Neither calculated nor measured, every value below is a machine-learned model's estimate of what the named method would find. Some random noise has been added.

With exchange and correlation described by ML-estimated r2SCAN, the relaxed separation work (lower of the values for leaving the impurity on the film or on the substrate) for an interface holding 0.25 ML of S between Rh(111) and MnP-type PtSi(011) (remark: not checked against measurements) is 1.7 J/m².
[ML-estimated HSE06] The neutral-pair binding energy for monolayer WS2 with an added Mo atom on top of the layer sitting right next to a single Cl atom replacing S is 2.3 eV.
Evaluating the bulk-to-interface transfer energy (dopant energy at the best interface site minus that in the semiconductor) for a substitutional Sn atom at the buried interface of Cd (hcp)-covered Si(110) (remark: an idealized interface) with ML-estimated r2SCAN gives -0.09 eV.
Estimated segregation energy (minimum dopant energy over interface sites minus its energy within the semiconductor) for a single Pd interstitial located at the Ge(110)/Pt boundary (remark: an idealized interface) (ML-estimated r2SCAN): about -2.0 eV.
